Ba2ZnO3 (C2/c), substitutional gallium impurity at the oxygen site by ML-r2SCAN with HSE06 band edges (remark: further charges may be stable) => transition level ε(+1/0) measured from the VBM 2.3 eV
ScSiSe3 (R-3), Cl on Se's site by ML-DD-RSH-CAM (remark: further charges may be stable) => transition level ε(+1/0) measured from the VBM 2.1 eV
Sr2(NO3)(OH)3 (P-62m), substitutional gallium impurity at the strontium site by ML-DFT-HSE06 (remark: further charges may be stable) => transition level ε(+1/0) measured from the VBM 2.9 eV
C (Fd-3m), interstitial H by ML-DD-RSH-CAM (remark: further charges may be stable) => transition level ε(+1/0) measured from the VBM 1.7 eV
CdGaON (Pca2_1), substitutional indium impurity at the cadmium site by ML-DFT-HSE06 (remark: further charges may be stable) => transition level ε(+1/0) measured from the VBM 1.6 eV
Ge2As2Se5 (P-3m1), vacancy on the selenium sublattice by ML-r2SCAN+rVV10 with HSE06 band edges (remark: further charges may be stable) => transition level ε(+1/0) measured from the VBM 0.4 eV
ScAlCO (P63mc), N on O's site by ML-DFT-HSE06 (remark: further charges may be stable) => transition level ε(+1/0) measured from the VBM 0.0 eV
zirconium silicate (I4_1/a), substitutional nitrogen impurity at the oxygen site by ML-r2SCAN with HSE06 band edges (remark: further charges may be stable) => transition level ε(+1/0) measured from the VBM 1.4 eV
Ca5TeAs2Se7 (Fdd2), interstitial As by ML-r2SCAN+rVV10 with HSE06 band edges (remark: further charges may be stable) => transition level ε(+1/0) measured from the VBM 0.8 eV
scandium vanadate (I4_1/amd), substitutional zirconium impurity at the scandium site by ML-r2SCAN with HSE06 band edges (remark: further charges may be stable) => transition level ε(+1/0) measured from the VBM 3.6 eV
RbIn3Al4Se8 (P1), substitutional magnesium impurity at the rubidium site by ML-r2SCAN+rVV10 with HSE06 band edges (remark: further charges may be stable) => transition level ε(+1/0) measured from the VBM 1.3 eV
Cs3Pb2PaS6 (C2/m), sulfur-on-protactinium antisite defect by ML-DFT-HSE06 (remark: further charges may be stable) => transition level ε(+1/0) measured from the VBM 0.5 eV
MgZnO2 (P3m1), Cl on O's site by ML-r2SCAN with HSE06 band edges (remark: further charges may be stable) => transition level ε(+1/0) measured from the VBM 3.5 eV
Sr2GaAlSe5 (Cmc21), Y on Sr's site by ML-DFT-HSE06 (remark: further charges may be stable) => transition level ε(+1/0) measured from the VBM 2.3 eV
RbKCdO2 (I4mm), native potassium interstitial by ML-r2SCAN with HSE06 band edges (remark: further charges may be stable) => transition level ε(+1/0) measured from the VBM 2.9 eV
SbSiTe3 (R-3), substitutional fluorine impurity at the tellurium site by ML-r2SCAN+rVV10 with HSE06 band edges (remark: further charges may be stable) => transition level ε(+1/0) measured from the VBM 0.5 eV
C19H16N2O (P-1), Cl on O's site by ML-DFT-HSE06 (remark: further charges may be stable) => transition level ε(+1/0) measured from the VBM 1.2 eV
BaSr2F6 (I4/mmm), native barium interstitial by ML-DFT-HSE06 (remark: further charges may be stable) => transition level ε(+1/0) measured from the VBM 8.1 eV
CsZn2GaO4 (I-42m), substitutional aluminum impurity at the zinc site by ML-r2SCAN with HSE06 band edges (remark: further charges may be stable) => transition level ε(+1/0) measured from the VBM 3.5 eV
AuAlTe2 (Ibam), substitutional bromine impurity at the tellurium site by ML-DFT-HSE06 (remark: further charges may be stable) => transition level ε(+1/0) measured from the VBM 1.3 eV
Mg2Zn3SeS4 (I-4m2), Al on Zn's site by ML-DFT-HSE06 (remark: further charges may be stable) => transition level ε(+1/0) measured from the VBM 3.5 eV
Cs2CuTaSe4 (Fddd), Se on Ta's site by ML-r2SCAN+rVV10 with HSE06 band edges (remark: further charges may be stable) => transition level ε(+1/0) measured from the VBM 0.7 eV
Mg7Be8InS16 (P1), substitutional arsenic impurity at the sulfur site by ML-r2SCAN+rVV10 with HSE06 band edges (remark: further charges may be stable) => transition level ε(+1/0) measured from the VBM 0.4 eV
Zn3SeS2 (I-4m2), zinc-on-selenium antisite defect by ML-r2SCAN with HSE06 band edges (remark: further charges may be stable) => transition level ε(+1/0) measured from the VBM 1.7 eV
K3Al2As3 (P2_1/m), substitutional germanium impurity at the aluminum site by ML-r2SCAN+rVV10 with HSE06 band edges (remark: further charges may be stable) => transition level ε(+1/0) measured from the VBM 1.2 eV
YBS3O12 (C2/c), interstitial O by ML-DD-RSH-CAM (remark: further charges may be stable) => transition level ε(+1/0) measured from the VBM 3.4 eV
Li2CdSnSe2S2 (C2), substitutional nitrogen impurity at the selenium site by ML-DFT-HSE06 (remark: further charges may be stable) => transition level ε(+1/0) measured from the VBM 0.4 eV
CaCuAs (P6_3/mmc), substitutional iridium impurity at the copper site by ML-r2SCAN with HSE06 band edges (remark: further charges may be stable) => transition level ε(+1/0) measured from the VBM 0.0 eV
Ba3As14 (P21/c), Mo on As's site by ML-r2SCAN+rVV10 with HSE06 band edges (remark: further charges may be stable) => transition level ε(+1/0) measured from the VBM 0.7 eV
Li3Nd2Zn6Re3N14 (Pmn2_1), substitutional fluorine impurity at the rhenium site by ML-DD-RSH-CAM (remark: further charges may be stable; 4f levels left out) => transition level ε(+1/0) measured from the VBM 2.2 eV
MgBeSn2As4 (I-4), substitutional aluminum impurity at the beryllium site by ML-DD-RSH-CAM (remark: further charges may be stable) => transition level ε(+1/0) measured from the VBM 1.4 eV
Na2YBiS4 (P2/m), bismuth-on-sodium antisite defect by ML-DFT-HSE06 (remark: further charges may be stable) => transition level ε(+1/0) measured from the VBM 2.3 eV